Sn₇Ca₃Sr₂Se₂S₁₁ [I4̄] | ML-r2SCAN+rVV10 | m_e* 0.49 m_e
Ni₆Cr₆Se₁₀S₅ [I4mm] | ML-r2SCAN+rVV10 | E_form -0.62 eV atom⁻¹